Approximate values from a learned model

According to ML-r2SCAN, CaGeBi(010) surface (Cmcm) has a surface energy σ of 0.37 J/m².
According to ML-r2SCAN+rVV10, amorphous silicon yttrium bismuth oxide (Si0.52Y0.27Bi0.21O1.76) (remark: a learned potential made the glass) has a Young's modulus of 73 GPa.
According to ML-r2SCAN+rVV10, calcium molybdate (001)/lanthanum tantalate (100) (remark: this method failed a lab check) has an interfacial work of separation of 0.95 J/m².
According to ML-r2SCAN+rVV10, amorphous P41Ge18S31Te10 (remark: a learned potential made the glass) has a volumetric mass density of 3.27 g cm⁻³.